Machine-learning estimates, not calculations

compound; functional; remark; work of separation [J/m²]
Pbcn W2C(101) on P-6m2 LiPd(10-11); surrogate r2SCAN+rVV10; -; 3.11
Ca4Bi2O(001) with a MgCu2(110) overlayer; surrogate r2SCAN+rVV10; this method failed a lab check: work of separation; 1.31
SrZnF4(101) with a chromium antimonide (10-10) overlayer; surrogate r2SCAN+rVV10; this method failed a lab check: work of separation; 0.85
SnSb2Te4(0001) with a Ni2In3(0001) overlayer; surrogate r2SCAN+rVV10; this method failed a lab check: work of separation; 0.83
Mo3Ge(110) with a diiridium phosphide (111) overlayer; surrogate r2SCAN+rVV10; -; 4.54
calcium tungstate (101) with a MnPd(101) overlayer; surrogate r2SCAN+rVV10; this method failed a lab check: work of separation; 0.88
Ge4As2Te7(0001) with a LuIr2(111) overlayer; surrogate r2SCAN+rVV10; this method failed a lab check: work of separation; 2.12
holmium monosulfide (100) with a Ba2Nb5O9(001) overlayer; surrogate r2SCAN+rVV10; -; 1.55
aluminum fluoride (10-14) with a gold(111) overlayer; surrogate r2SCAN+rVV10; this method failed a lab check: work of separation; 0.34
potassium selenide (111) with a La10Si8O3(10-10) overlayer; surrogate r2SCAN+rVV10; this method failed a lab check: work of separation; 0.6
Nb3Pt(100) with a nickel monosilicide (001) overlayer; surrogate r2SCAN+rVV10; -; 4.7
yttrium dititanate (110) with a boron phosphide (110) overlayer; surrogate r2SCAN+rVV10; -; 0.79
calcium dialuminate (100) with a TbHg(111) overlayer; surrogate r2SCAN+rVV10; this method failed a lab check: work of separation; 1.76
magnesium(0001) with a β-W(100) overlayer; surrogate r2SCAN+rVV10; -; 2.91
aluminum arsenate (0001) with a silicon(111) overlayer; surrogate r2SCAN+rVV10; -; 1.73
pentaniobium trisilicide (110) with a LuRh2(100) overlayer; surrogate r2SCAN+rVV10; -; 4.46
titanium nitride (100) with a LaCd(100) overlayer; surrogate r2SCAN+rVV10; -; 1.63
cobalt(0001)/calcium oxide (110); surrogate r2SCAN+rVV10; this method failed a lab check: a work of adhesion's change between two substrates; 1.62
Hf3AlN(001) with a fcc cobalt(111) overlayer; surrogate r2SCAN+rVV10; -; 3.93
titanium aluminide (101)/scandium diboride (10−11); surrogate r2SCAN+rVV10; this method has passed no lab check, and failed one on pairs that react; 3.17
V2MoO8(010) with a germanium(110) overlayer; surrogate r2SCAN+rVV10; -; 1.34
KInTe2(110) with a silver(III) oxide (110) overlayer; surrogate r2SCAN+rVV10; -; 1.7
Cu2CdGeTe4(103) with a CdZnTe2(100) [zincblende (110)] overlayer; surrogate r2SCAN+rVV10; -; 0.43
tin(100) with a PdCoO2(0001) overlayer; surrogate r2SCAN+rVV10; -; 3.79